Surrogate-model predictions

[estimated HSE] diamond cubic Si, Ag_{Si}-Pd_{Si} associate (remark: shallow levels aren't counted): (1+/0) CTL above the VBM = 0.32 eV
[ML-HSE] zinc-blende ZnSe in No. 216, Be_{Zn}-Zr_{Zn} associate: binding energy for neutral pair from neutral constituents (positive means attraction) = 0.16 eV
[ML-estimated HSE] 4H-SiC, Ga_{C}-Ti_{Si} associate: binding energy for neutral pair from neutral constituents (positive means attraction) = 0.62 eV
[ML-HSE] anatase TiO2 in I41/amd, S on O's site next to Y on Ti's site (remark: shallow levels aren't counted): (1+/1−) CTL above the VBM = 2.34 eV
[surrogate HSE] bixbyite In2O3 in No. 206, Ca_{In}-Mo_{In} associate (remark: shallow levels aren't counted): (2+/1+) CTL above the VBM = 2.02 eV
[estimated r²SCAN] rhombohedral Al2O3 in No. 167, manganese interstitial migration, corundum, q = +2: migration barrier = 3.5 eV
[ML-estimated HSE] tetragonal HfSiO4 in No. 141, La_{Si}-S_{O} associate: binding energy for (La_{Si}–S_{O}) (q = -2) formed from La_{Si} (q = -1) + S_{O} (q = -1) (positive means attraction) = 0.43 eV
[surrogate HSE] monoclinic ZrO2 in No. 14, Cu_{Zr}-Na_{i} associate: binding energy for (Cu_{Zr}–Na_{i}) (q = -2) formed from Cu_{Zr} (q = -3) + Na_{i} (q = +1) (positive means attraction) = 1.65 eV
[estimated HSE] orthorhombic HfO2 in No. 29, Ag_{Hf}-F_{O} associate: binding energy for (Ag_{Hf}–F_{O}) (q = -1) formed from Ag_{Hf} (q = -2) + F_{O} (q = +1) (positive means attraction) = 1 eV
[estimated HSE] zinc-blende GaSb in No. 216, Cd_{Ga}-Te_{Sb} associate: binding energy for p-type limit, EF = Ev (positive means attraction) = 0.46 eV
[estimated HSE] CuAu-I ordered In0.5Ga0.5As, Ti_{In}-N_{i} associate, compositionally ordered alloy (remark: shallow levels aren't counted): (1+/0) CTL above the VBM = 0.05 eV
[estimated HSE] β-Ga2O3 in C2/m, B on Ga's site next to W on Ga's site (remark: shallow levels aren't counted): (1+/0) CTL above the VBM = 3.59 eV
[estimated r²SCAN] cubic MgO in No. 225, migration of the P_{O}–V_{O} pair, rock-salt, q = +1: migration barrier = 2.96 eV
[ML-estimated r²SCAN] Mo in Im-3m, In migration by the vacancy mechanism, bcc, on Mo's site, paired with a vacancy of Mo: migration barrier = 1.7 eV
[ML-predicted HSE] wurtzite AlN in No. 186, Ca_{Al}-Sn_{Al} associate (remark: shallow levels aren't counted): (1+/0) CTL above the VBM = 0.66 eV
[ML-HSE] beta-Si3N4, La_{Si}-Na_{Si} associate (remark: shallow levels aren't counted): (0/1−) CTL above the VBM = 1.12 eV